Within ML-r²SCAN+rVV10, Ta(110)/β-gallia-type Ga2O3(100) (remark: this method failed a lab check) is found to have an ideal work of separation (W_sep) of 2.00 J m⁻².
Within ML-r²SCAN+rVV10, Zn(0001)/ZnWO4(010) (remark: this method failed a lab check) is found to have an ideal work of separation (W_sep) of 0.50 J m⁻².
Within ML-r²SCAN+rVV10, Cu(111)/MoSi2(001) (remark: this method failed a lab check) is found to have an ideal work of separation (W_sep) of 3.31 J m⁻².
Within ML-r²SCAN+rVV10, Fe(110)/MoC(10−10) (remark: this method failed a lab check) is found to have an ideal work of separation (W_sep) of 5.27 J m⁻².
Mg(0001)/Pd2Si(10−11) was studied in ML-r²SCAN+rVV10 (remark: this method failed a lab check), where its ideal work of separation (W_sep) equals 2.18 J m⁻².
Within ML-r²SCAN+rVV10, CoAl(110)/MgSiN2(100) (remark: this method failed a lab check) is found to have an ideal work of separation (W_sep) of 2.18 J m⁻².
Na(110)/MgSiN2(100) was studied in ML-r²SCAN+rVV10 (remark: this method failed a lab check), where its ideal work of separation (W_sep) equals 1.06 J m⁻².
Within ML-r²SCAN+rVV10, TiN(001) on C-ended Ti3AlC(111) (antiperovskite structure) (remark: this method failed a lab check) is found to have an ideal work of separation (W_sep) of 2.69 J m⁻².
TiN(001)/Sr-terminated SrHfO3(010) was studied in ML-r²SCAN+rVV10 (remark: this method failed a lab check), where its ideal work of separation (W_sep) equals 0.95 J m⁻².
Within ML-r²SCAN+rVV10, CuAu(101)/BaO-terminated BaZrO3(001) (remark: this method failed a lab check) is found to have an ideal work of separation (W_sep) of 0.80 J m⁻².
Pd(111) on V-ended VB2(0001) (aluminium diboride structure) was studied in ML-r²SCAN+rVV10 (remark: this method failed a lab check), where its ideal work of separation (W_sep) equals 5.44 J m⁻².
Au(001)/MgSiN2(100) was studied in ML-r²SCAN+rVV10 (remark: this method failed a lab check), where its ideal work of separation (W_sep) equals 1.61 J m⁻².
Nb(110)/La2SiO5(100) was studied in ML-r²SCAN+rVV10 (remark: this method failed a lab check), where its ideal work of separation (W_sep) equals 1.38 J m⁻².
Within ML-r²SCAN+rVV10, Fe(110)/SrMoO4(001) (remark: this method failed a lab check) is found to have an ideal work of separation (W_sep) of 1.21 J m⁻².
CuZn(110)/WO3(001) was studied in ML-r²SCAN+rVV10 (remark: this method failed a lab check), where its ideal work of separation (W_sep) equals 0.74 J m⁻².
Within ML-r²SCAN+rVV10, Fe(110)/Bi2O3(010) (remark: this method failed a lab check) is found to have an ideal work of separation (W_sep) of 1.41 J m⁻².
Al(001)/PtSi(210) was studied in ML-r²SCAN+rVV10 (remark: this method failed a lab check), where its ideal work of separation (W_sep) equals 2.20 J m⁻².
Sb(0001) on LaGaO3(100) (orthorhombic perovskite structure) was studied in ML-r²SCAN+rVV10 (remark: this method failed a lab check), where its ideal work of separation (W_sep) equals 0.42 J m⁻².
Rh(001)/LaPO4(001) was studied in ML-r²SCAN+rVV10 (remark: this method failed a lab check), where its ideal work of separation (W_sep) equals 1.05 J m⁻².
Fe(110)/YTaO4(−111) was studied in ML-r²SCAN+rVV10 (remark: this method failed a lab check), where its ideal work of separation (W_sep) equals 1.42 J m⁻².
W(110)/BaWO4(101) was studied in ML-r²SCAN+rVV10 (remark: this method failed a lab check), where its ideal work of separation (W_sep) equals 0.71 J m⁻².
Pt3Sn(111)/TeO2(101) was studied in ML-r²SCAN+rVV10 (remark: this method failed a lab check), where its ideal work of separation (W_sep) equals 0.81 J m⁻².
Within ML-r²SCAN+rVV10, Ag(111)/Mo5Si3(101) (remark: this method failed a lab check) is found to have an ideal work of separation (W_sep) of 2.48 J m⁻².
Ti(0001)/MgTiO3(0001) was studied in ML-r²SCAN+rVV10 (remark: this method failed a lab check), where its ideal work of separation (W_sep) equals 2.78 J m⁻².